Learned estimates of DFT results for materials that may not exist (not calculations)

Crystal, Symmetry, Method, Splitting of the top two valence bands [eV]
C19H13IN2, P-1, ML-r²SCAN+rVV10, 0.055
C9H9ClCuCo5, P-1, ML-r²SCAN+rVV10, 0.022